Surrogate-model predictions

formula & symmetry & case & theory & remark & result \\
\hline
cubic Sc2O3 & - & Re_Sc-F_i pair & surrogate HSE06 & shallow levels aren't counted & location of ε(-1/-2) above the valence band edge 5.31 eV \\
SiC & - & interstitial Ti atoms with charge +1, 3C & ML-estimated r2SCAN & - & migration barrier 2.36 eV \\
zinc-blende ZnTe & - & Hf on Zn's site next to N on Te's site & surrogate HSE06 & - & pair binding energy for a Fermi level at the conduction band's bottom 0.57 eV \\
α-quartz SiO2 & P3221 & N occupying one O site as a nearest neighbour of the Fe-on-Si substitution & surrogate HSE06 & - & fixed-charge binding energy (q = +2) 1.12 eV \\
germanium-I & - & interstitial vanadium atom adjacent to a substitutional gallium impurity & estimated HSE06 & shallow levels aren't counted & (0/+1) level relative to the valence band maximum 0.56 eV \\
In0.5Ga0.5As, with In and Ga in alternate (001) planes (the real alloy is mostly random) & - & interstitial Sn atom, q = +1 & estimated r2SCAN & - & migration energy 0.73 eV \\
zinc-blende SiGe & - & B_Si substitution next to a Ru atom occupying a Si site, an ordered alloy & ML-estimated HSE06 & shallow levels aren't counted & +1/0 charge-state transition energy above the VBM 0.39 eV \\
crystalline InGaZnO4, with Ga and Zn ordered in rows & - & Al at a site normally held by Zn as a nearest neighbour of P at a site normally held by O & ML-HSE06 & shallow levels aren't counted & +4/+2 level, VBM-referenced 0.95 eV \\
2H-MoS2 & - & vacancy of Mo next to interstitial Ni & ML-estimated HSE06 & - & pair binding energy for a Fermi level at the conduction band's bottom 1.92 eV \\
Al2O3 & R-3c & +1 state of Pt in interstitial configuration, corundum & estimated HSE06 & - & long-range migration barrier 1.74 eV \\
zinc-blende InP & F-43m & Fe_In-V_P pair & surrogate HSE06 & - & binding energy with the Fermi level at the valence band's top 0.56 eV \\
zinc-blende GaSb & - & P_Ga-Si_Sb pair & ML-estimated HSE06 & - & E_B (neutral) 0.76 eV \\